For comparison, Hg3Te3AsF7 has an ML-estimated smallest direct gap of 3.10 eV.

Students should remember that Ca4GdY3O10 has an ML-estimated band-gap energy of 6.2 eV.